Approximate values from a learned model (not first-principles results):

cubic YN(100)/cubic BaSnO₃(100) heterojunction
functional: ML-r2SCAN+rVV10 with HSE06 band edges
VBM of YN relative to BaSnO₃: 2.09 eV

HfO₂(011) [Pbca]/perovskite YScO₃(110) heterojunction
functional: ML-r2SCAN+rVV10 with HSE06 band edges
VBM of HfO₂ relative to YScO₃: -0.24 eV

orthorhombic CaSO₄(001)/ferroelectric orthorhombic HfO₂(100) heterojunction
functional: ML-r2SCAN+rVV10 with HSE06 band edges
VBM of CaSO₄ relative to HfO₂: -0.34 eV

orthorhombic GeS(001)/hexagonal CuScO₂(112̄0) heterojunction
functional: ML-r2SCAN+rVV10 with HSE06 band edges
VBM of GeS relative to CuScO₂: 0.71 eV

cubic ZnSe(110)/cubic PbSe(100) heterojunction, coincidence cell 2
functional: ML-r2SCAN+rVV10 with HSE06 band edges
VBM of ZnSe relative to PbSe: -1.01 eV

orthorhombic CaZrO₃(010)/PuBr3-type DyCl₃(010) heterojunction
functional: ML-r2SCAN+rVV10 with HSE06 band edges
remark: 4f levels left out
VBM of CaZrO₃ relative to DyCl₃: 1.86 eV

antifluorite Mg₂Si(111)/trigonal Tm₂O₂S(0001) heterojunction
functional: ML-r2SCAN+rVV10 with HSE06 band edges
remark: 4f levels left out
VBM of Mg₂Si relative to Tm₂O₂S: 3.11 eV

tetragonal CaMoO₄(001)/orthorhombic KNbO₃(100) heterojunction
functional: ML-r2SCAN+rVV10 with HSE06 band edges
VBM of CaMoO₄ relative to KNbO₃: -1.15 eV